Calculated results with some random noise added

Formula & Space group & System & Method & Remark & Result \\
\hline
wurtzite GaN & P63mc & P on N's site next to interstitial F & approximate hybrid DFT (HSE06) & F_i can rearrange into a lower defect & Eb (neutral defects, positive means attraction) 0.36 eV \\
4H-SiC & - & F_C-Ge_Si associate & approximate hybrid DFT (HSE06) & - & Eb ((F_C-Ge_Si)^{1-} from F_C^{1-} + Ge_Si^{0}, positive means attraction) 0.36 eV \\
sapphire (Al2O3) & - & Vac_Al-Vac_O associate & approximate hybrid DFT (HSE06) & the host may rearrange around v_Al–v_O(-3) & (2−/3−) CTL above the VBM 5.41 eV \\
low quartz (SiO2) & - & As_Si-O_i associate & approximate hybrid DFT (HSE06) & - & (1+/0) CTL below the CBM 5.47 eV \\
Si-I & - & Ga_Si-In_Si associate & approximate hybrid DFT (HSE06) & - & Eb ((Ga_Si-In_Si)^{1-} from Ga_Si^{1-} + In_Si^{0}, positive means attraction) 0.26 eV \\